# Properties predicted by machine learning for real and hypothetical materials (not simulated directly)

Crystal, Symmetry, Case, Method, Remark, Result
amorphous Hf0.8Lu0.2O1.38N0.35 on 4H-SiC, -, -, ML-r2SCAN with hybrid band edges, a learned potential made the glass; this method failed a lab check, electron barrier 0.31 eV
amorphous Si43Na30B27 oxide, -, -, ML-r2SCAN+rVV10, a learned potential made the glass, formation energy -2.70 eV/atom
I4/mmm Ba4Sb2O(001) with a P6_3mc AlN(11-20) overlayer, -, -, ML-r2SCAN+rVV10 with HSE06 band edges, -, valence offset (film less substrate) -2.71 eV
O6ScTa2, P4_2/mnm, -, ML-PBEsol+U, -, static permittivity 33.6
AlAs0.375P0.625/Hg0.25Zn0.75Se on GaAs(001), -, -, ML-HSE06 + spin-orbit coupling, this method failed a lab check, electron barrier from the first layer into the second -0.38 eV
Co2La3O9Sc, I4mm, -, ML-r2SCAN+U, -, shear modulus 104 GPa
Os3Ta on amorphous HfO2, -, -, ML-r2SCAN, a learned potential made the glass, unrelaxed work of separation 2.88 J/m²
I3NaO13V2, Ima2, -, ML-r2SCAN, -, predicted band gap 1.98 eV
P31c Si3N4(10-10) with a Pna2_1 CdP2(100) overlayer, -, -, ML-r2SCAN+rVV10 with HSE06 band edges, -, valence offset (film less substrate) 1.12 eV
Ca2Ni2O12RbV3, I4_1/acd, -, ML-r2SCAN+U, -, shear modulus 54 GPa
Al3Gd2Si4, Cmce, (1 1 0) surface, ML-r2SCAN, -, work function 3.94 eV
LuAl3O6, P63/mmc, -, ML-HSE06, -, static permittivity 11.1